Neither calculated nor measured, every value below is a machine-learned model's estimate of what the named method would find. Some random noise has been added.

The surrogate DFT-HSE06 prediction for the binding energy (positive if they attract) (between neutral defects) of a chromium–hafnium defect pair (Cr_i–Hf_i) in rutile TiO2 is -0.7 eV.
The Eb (neutral defects, isolated defects minus complex) obtained with surrogate DFT-HSE06 for the vanadium interstitial neighboring the fluorine interstitial in o-HfO2 (Pca21, orthorhombic) is 5.13 eV.
The surrogate DFT-HSE06 data give the binding energy of the complex (neutral defects, > 0 is attractive) for a pair made of a Ti-on-Be substitution and interstitial F in wurtzite beryllium monoxide as 8.2 eV.
Surrogate DFT-HSE06 predicts the Eb (> 0 is attractive) for neutral defects for the (Al_i + Te_O) complex in monoclinic hafnia (P2_1/c, #14) to be about 0.0 eV.
What does surrogate DFT-HSE06 give for the association energy (neutral defects, isolated defects minus complex) of interstitial vanadium neighboring a molybdenum substitutional on germanium in quartz-type GeO2? 4.35 eV.
Next is an interstitial platinum atom neighboring gallium substituting for zirconium in ordered Hf₀.₅Zr₀.₅O₂ (No. 7, modeled as an ordered alloy), where surrogate DFT-HSE06 puts the binding energy Eb for neutral pair from neutral constituents (energy released on pairing) at 5.8 eV.
Result for the silicon–sulfur complex (Si_O–Sᵢ) in monoclinic ordered Hf₀.₅Zr₀.₅O₂ (Pc, an ordered alloy), surrogate DFT-HSE06 level, pair binding energy (neutral defects, positive = bound): about 3.6 eV.
For the pair binding energy (neutral charge states, negative if unbound) for the Fe_W substitutional defect with a single N atom replacing S as its nearest neighbour in monolayer WS$_{2}$, the surrogate DFT-HSE06 value is 0.95 eV.
For substitutional Si on the N site complexed with Co at an interstitial site in wurtzite gallium nitride (No. 186), surrogate DFT-HSE06 gives the pair binding energy (positive if bound) for neutral defects as 4.3 eV.
Question: For the Ag-Co pair (AgGa–CoIn) in CuAu-I ordered InGaAs2 (ordered alloy), what is the complex binding energy (> 0 is attractive) for neutral pair from neutral constituents in surrogate DFT-HSE06? Answer: 0.31 eV.
System: the (S_Te–W_i) defect complex in cubic zinc telluride; functional: surrogate DFT-HSE06; pairing energy for neutral pair from neutral constituents (positive = bound): about 0.28 eV.
